About these data: all values are estimated by a machine-learned model of the named method and are neither calculated nor measured. Some random noise has been added.

The ML-estimated HSE06 number for the pair stabilization energy (energy saved by combining two neutral defects into a neutral complex) of one Mo atom in an interstitial position and one As atom in place of a host Si atom in adjacent positions in the silicon lattice is 0.4 eV.
As for the Se-on-Si substitution at the Si(111) face beneath a layer of YGa6 (remark: an idealized interface), the interface segregation energy (lowest-energy interface site minus semiconductor bulk site) with ML-estimated r2SCAN comes out at -2.05 eV.
For a system consisting of an overlayer of Na(110) on TiSi2(001) (C54 structure) with 5.1 atoms of F per square nanometre at the buried interface (remark: not checked against measurements), the ML-estimated r2SCAN relaxed adhesion energy (work per area to split the interface, minimized over which surface keeps the impurity) is 1.0 J/m².
In the ML-estimated HSE06 description of the first-neighbour pair formed by Ru substituting for Ge and substitutional Ni on the Ge site in SiGe, the complex binding energy (sum of the two neutral formation energies minus that of the neutral pair) is about 0.3 eV.
We report the ML-estimated r2SCAN+rVV10 work of separation after relaxation for an overlayer of Zn(0001) on C-ended tungsten carbide-type WC(0001) with 3.9e14 H atoms per square centimetre at the buried interface (remark: this method has passed no lab check, and failed one on pairs that react) as 1.82 J/m2.
This section concerns the complex formed when the Na interstitial joins the vacancy-dopant cluster Mg4V in silicon (remark: all defects neutral), whose interstitial trapping energy in ML-estimated HSE06 is 1.5 eV.
Q: What is the ML-estimated r2SCAN segregation energy (final minus initial energy as the dopant leaves the semiconductor interior for the best interface site) for the B-on-Si substitution at the interface between amorphous ScTaO4 and Si(001) (remark: an idealized interface; a learned potential made the glass)? A: -0.07 eV.
Here the neutral-interstitial binding energy for an extra Co atom between lattice sites bound to a dopant-vacancy complex of composition C3V in germanium is given by ML-estimated HSE06 as 2.52 eV.
The short answer is that the ML-estimated r2SCAN segregation energy (minimum dopant energy over interface sites minus its energy within the semiconductor) for the S_i defect in the interfacial region of amorphous Y0.8Sr0.2O1.4/Si(001) (remark: an idealized interface; a learned potential made the glass) is -2.4 eV.
